In K10C2O9, ML-estimated formation enthalpy is -1.70 eV/atom. In Mg8Ge3O5, ML-estimated Debye θ is 520 K. In Na6CdS4, ML-estimated band gap is 3.2 eV. In La2HfMnO6, ML-estimated average volume per atom is 12.60 Å³. In Mg3GaO2, ML-estimated melting point is 1604 K. In BrSbPt, ML-estimated Debye θ is 160 K. In Bi3Se5, ML-estimated formation enthalpy is -0.22 eV/atom. In AuI3 (gold triiodide), ML-estimated Debye θ is 100 K. In Dy0.2Yb0.8F3, ML-estimated bulk modulus is 73 GPa. In SnC2N2O2, ML-estimated bulk modulus is 18.7 GPa. In Zn2.93Cr0.07O4, ML-estimated band gap is 2.4 eV. In KPrO0.06S1.94, ML-estimated heat conductivity is 1.66 W/(m K).